Estimates for ideal, clean interfaces

Im-3m Fe(100) on R-3m Bi(01-15) was studied in ML-estimated r2SCAN+rVV10, where its W_sep equals 2 J/m2. Within ML-estimated r2SCAN+rVV10, the Y₂BiO₂ (001) (I4/mmm)/BeTe (100) (F4̄3m) interface (remark: this method failed a lab check: work of separation) is found to have a W_sep of 1.8 J/m2. Fm-3m NdTe(100) on I41/amd ZrSiO4(110) was studied in ML-estimated r2SCAN+rVV10 (remark: this method failed a lab check: work of separation), where its W_sep equals 0.8 J/m2. the HfSi₂ (001) (Cmcm)/TiSi₂ (010) (Cmcm) interface was studied in ML-estimated r2SCAN+rVV10, where its W_sep equals 3.2 J/m2. Within ML-estimated r2SCAN+rVV10, CuZn (110) on top of Nb₂O₅ (100) (remark: this method failed a lab check: a work of adhesion's change between two substrates) is found to have a W_sep of 0.9 J/m2. Within ML-estimated r2SCAN+rVV10, the SnSb₂Te₄ (0001) (R3̄m)/Sr₃GaN₃ (0001) (P6₃/m) interface is found to have a W_sep of 0.6 J/m2. Within ML-estimated r2SCAN+rVV10, the ScAl₃ (111) (Pm3̄m)/LaPt₂ (111) (Fd3̄m) interface is found to have a W_sep of 3 J/m2. Within ML-estimated r2SCAN+rVV10, the MoB (001) (I4₁/amd)/W (111) (Im3̄m) interface is found to have a W_sep of 4.8 J/m2. Within ML-estimated r2SCAN+rVV10, Bi (0001) on top of TiB (101) (remark: this method has passed no lab check, and failed one on pairs that react) is found to have a W_sep of 1.5 J/m2. Within ML-estimated r2SCAN+rVV10, the TaN (112̄0) (P6̄m2)/ScAl₃N₄ (010) (Cm) [wurtzite (11-20)] interface (remark: this method failed a lab check: work of separation) is found to have a W_sep of 2.6 J/m2. the RuB₂ (001) (Pmmn)/ScSe (100) (Fm3̄m) interface was studied in ML-estimated r2SCAN+rVV10, where its W_sep equals 2.6 J/m2. the SrMg₂As₂ (101̄1) (P3̄m1)/HfSiO₄ (100) (I4₁/amd) interface was studied in ML-estimated r2SCAN+rVV10, where its W_sep equals 0.6 J/m2. the PtAl (100) (P2₁3)/TiAlN₂ (001) (P4/mmm) [rock salt (100)] interface was studied in ML-estimated r2SCAN+rVV10, where its W_sep equals 2.2 J/m2. Within ML-estimated r2SCAN+rVV10, the AcH₂ (111) (Fm3̄m)/NbTe₂ (201̄) (C2/m) interface is found to have a W_sep of 1.2 J/m2. Within ML-estimated r2SCAN+rVV10, Rh (111) on top of Si-terminated RuSi (111) (remark: this method has passed no lab check, and failed one on pairs that react) is found to have a W_sep of 4.6 J/m2. Within ML-estimated r2SCAN+rVV10, I4/mmm Bi2O2Te(103) on Pnnm CaBr2(010) is found to have a W_sep of 0.3 J/m2.